Calculated results with some random noise added

1. 4H-silicon carbide [#186], pair made of substitutional P on the C site and a missing C atom (P_C–V_C): approximate HSE06 hybrid DFT ε(+2/+1) − E_v 1.01 eV
2. monoclinic HfO2 [P21/c], N on O's site next to Si on Hf's site: approximate HSE06 hybrid DFT (remark: some electrons of N_O–Si_Hf(-2) may be the host's own; some electrons of N_O–Si_Hf(-3) may be the host's own) E_c − ε(−2/−3) 0.68 eV